Learned estimates of DFT results for known or invented materials:

melt-quenched amorphous (B2O3)0.55(SiO2)0.388(CaO)0.062 by ML-r2SCAN+rVV10 (remark: a learned potential made the glass) -> mass density (ρ) 2.0 g cm⁻³
Ge2MnO5 (001) surface [C2/m] by ML-PBEsol -> surface energy σ 0.5 J m⁻²
BiO6VY [Cc] by ML-r2SCAN+U -> bulk modulus B0 115 GPa
Ag3NbS2Se2 [Cmm2], nitrogen-on-selenium substitution by ML-r2SCAN+rVV10 with HSE06 band edges (remark: further charges may be stable) -> ε(0/−) − Ev 0.6 eV
Se3TeW2 [P-6m2], T = 300 K by ML-r2SCAN+rVV10 -> lattice thermal conductivity κl in the absence of isotopic disorder 35 W/m-K
Ga6Mg7 [Pnma] by ML-r2SCAN -> heat of formation -0.1 eV per atom
GaAs0.5625Sb0.4375–In0.875Al0.125P heterointerface, strained to In0.6875Ga0.3125As (001) by ML-HSE06 + spin-orbit coupling (remark: this method failed a lab check) -> barrier height for electrons going from GaAs0.5625Sb0.4375 to In0.875Al0.125P 0.1 eV
amorphous SiO2/HfO2 with an oxide layer of 50% V and 50% Zr by ML-r2SCAN (remark: a learned potential made the glass; this method failed a lab check; the HfO2 is largely crystalline) -> threshold voltage shift ΔVth -0.16 V
CaMoO4 [I4_1/a] by ML-evGW0 -> estimated energy gap 6.0 eV
hafnium oxide (11-1) [P2_1/c] covered by titanium nitride (100) [Fm-3m] by ML-r2SCAN+rVV10 with HSE06 band edges (remark: this method failed a lab check) -> barrier height ΦBn 1.2 eV
AsBaBiCa2 [P4mm] by ML-r2SCAN+rVV10 -> estimated energy gap 1.5 eV
gadolinium monosilicide on β-Ga2O3 (-201) by ML-r2SCAN with HSE06 band edges (remark: this method failed a lab check; 4f levels left out) -> barrier height ΦBn -0.3 eV
SrScO(BO3) [Pnma], Sr migration by the interstitial mechanism, charge: 2, path: the easiest by ML-HSE06 on a learned potential's paths -> diffusion energy barrier 0.5 eV
BaMnF6 [I4/m], (110) surface, from the bulk band edges by ML-HSE06 -> IP 10.4 eV
Be3MnS4 [P3m1] by ML-r2SCAN+rVV10 -> estimated energy gap 2.0 eV
two-layer FeBr3 by ML-r2SCAN+rVV10 (remark: this method failed a lab check) -> W_sep 0.20 J m⁻²
Cd3KTe2 [C2/m], hydrogen interstitial by ML-HSE06 (remark: further charges may be stable) -> ε(0/−) − Ev 0.8 eV
melt-quenched amorphous (SiO2)0.6(ZrO2)0.289(P2O5)0.111 by ML-r2SCAN+rVV10 (remark: a learned potential made the glass) -> Young's modulus 66 GPa
AlO9V3 [C2/c], rhodium-on-oxygen substitution, in the growth regime where the defect forms most readily by ML-r2SCAN with HSE06 band edges (remark: further charges may be stable) -> energy of defect formation with the Fermi level at the gap centre 3.6 eV
Al8CaCo4La3 (010) surface [Cmcm] by ML-RPBE -> C adsorption energy (RPBE) 2.2 eV
a-SiO2/IrW interface by ML-r2SCAN (remark: a learned potential made the glass; this method failed a lab check) -> Φm,eff 4.5 eV
As7Cs8FeGa7Sn [P6_3/m] by ML-r2SCAN -> bulk modulus B0 21 GPa
Ca8Mg7Pd2 [P4mm] by ML-r2SCAN -> shear modulus μ 16 GPa
Be6GeO12SiTi [P2_1] by ML-r2SCAN -> heat of formation -2.8 eV per atom
melt-quenched amorphous Si0.45Y0.35Sr0.2O1.064N0.374 by an ML model of a learned potential -> mass density (ρ) 4.0 g cm⁻³
LaAcZn2O5 [Cc] by ML-r2SCAN (remark: without LO-TO splitting) -> highest phonon wavenumber at q = 0 (without LO–TO splitting) 607 cm-1
BaC2CdO6 [R-3] by ML-r2SCAN -> me* 0.8 m_0
In0.0625Al0.625Ga0.3125P–Si0.71875Ge0.28125 heterointerface, strained to Ge (110) by ML-HSE06 + spin-orbit coupling (remark: this method failed a lab check) -> barrier height for electrons going from In0.0625Al0.625Ga0.3125P to Si0.71875Ge0.28125 -0.2 eV
vanadium diselenide/titanium trisulfide monolayer by ML-r2SCAN+rVV10 -> ideal work of separation (unrelaxed) 0.3 J m⁻²
Mg4Os7Pd8Rh3Zr14 [C2] by ML-r2SCAN -> estimated energy gap 0.0 eV
HgCdTe2 (112) [P-4m2] [zincblende (110)]/yttrium oxide (110) [Ia-3] by ML-r2SCAN+rVV10 with HSE06 band edges -> barrier height for holes going from HgCdTe2 to Y2O3 2.1 eV
In0.4375Ga0.5625P–Zn0.625Mg0.375Se heterointerface, strained to GaSb (001) by ML-HSE06 + spin-orbit coupling (remark: this method failed a lab check) -> barrier height for electrons going from In0.4375Ga0.5625P to Zn0.625Mg0.375Se 0.4 eV